| Crystal | Space group | Case | Theory | Remark | Result |
|---|---|---|---|---|---|
| Li2As2Te3S | C2 | - | ML-GW (G0W0@r2SCAN) | - | estimated energy gap 1.27 eV |
| Al6WO12 | P-1 | - | ML-HSE06 | - | estimated energy gap 4.21 eV |
| Ag | - | dilute As dopant | ML-r2SCAN | - | heat of solution with respect to the pure elemental solute 0.39 eV |
| RbMgF3 | No. 194 | point defect Ba_Rb | ML-r2SCAN with HSE06 band edges | further charges may be stable | (+1/0) charge transition level above the VBM 8.24 eV |
| Eu2TcSbO7 | No. 6 | - | ML-HSE06 | - | estimated energy gap 0.08 eV |
| PbCd2S3 | No. 164 | - | ML-r2SCAN | - | bulk elastic modulus 71 GPa |
| Cu2Si3O7 | No. 36 | - | ML-r2SCAN+U | - | effective mass of holes 13.8 m₀ |
| film of Sc2Pt on diamond(110) | - | - | ML-r2SCAN with HSE06 band edges | this method failed a lab check | n-type SBH 4.33 eV |
| NH4Ba2F5 | No. 59 | - | ML-HSE06 | - | estimated energy gap 8.45 eV |
| Y3Sc2Al5Cu2Pt3 | No. 189 | (20-21) face | ML-r2SCAN | - | E_surf 1.47 J/m^2 |
| PbHfO4 | No. 59 | (101) face | an ML model of the study of adsorption in HSE06 (starting from r2SCAN's structures) | - | E_ads of CO (HSE06) -0.81 eV |
| single-layer PdSe2 contacted by Mo(110) | - | - | ML-r2SCAN+rVV10 | - | Wad (unrelaxed) 4.63 J/m^2 |